Learned estimates of DFT results for materials that may not exist.

| crystal | space group | functional | bulk modulus B [GPa] |
|---|---|---|---|
| Mn2P2Se5 | C2/m, No. 12 | ML-r2SCAN+rVV10 | 32 |
| CsInMnTe3 | Cmcm, No. 63 | ML-r2SCAN+rVV10 | 20 |